ML estimates for possibly hypothetical materials.

We ran ML-HSE06 on a (010) slab of calcium dihydrogen arsenate (CaH4As2O8) (space group P-1, No. 2) (from the bulk band edges) and found that its valence band maximum below the vacuum level is 8.9 eV.
When NaLaCl4 (space group C2/c) is calculated with ML-GW (G₀W₀@r2SCAN), the predicted electronic band gap is 7.8 eV.